Estimates for ideal, clean interfaces

Q: What does ML-estimated r2SCAN+rVV10 give for the cubic LaPd₃(111)/hexagonal Cr₂AlC(0001) interface?
A: The work of separation is 3.22 J/m².

Task: estimate the ML-estimated r2SCAN+rVV10 result for the TaN(101̄0) [P6̄m2]/orthorhombic AgCuS(010) interface (remark: this method failed a lab check: work of separation).
Answer: work of separation 0.53 J/m²

Q: What does ML-estimated r2SCAN+rVV10 give for the hexagonal Co(0001)/hexagonal Ti(101̄1) interface?
A: The work of separation is 5.05 J/m².

Q: What does ML-estimated r2SCAN+rVV10 give for the hexagonal SrPd₅(101̄0)/tetragonal MoSi₂(101) interface?
A: The work of separation is 3.93 J/m².